Calculated results with some random noise added

| Compound | System | Theory | Remark | Transition level above valence band (-1/-3) [eV] |
|---|---|---|---|---|
| α-Al2O3 | gallium on the aluminum site next to hafnium in place of one aluminum atom | approximate HSE06 | some electrons of Ga_Al–Hf_Al(-3) may be the host's own | 7.22 |